ML-DFT-r2SCAN gives ordered Mg₀.₈₇₅Cd₀.₀₆₂₅Zn₀.₀₆₂₅O [Pmmm, orthorhombic] an estimated band gap of 3.27 eV.
ML-DFT-r2SCAN gives BaAu₂Ga₆ [P4/mmm, tetragonal] an estimated band gap of 0.00 eV.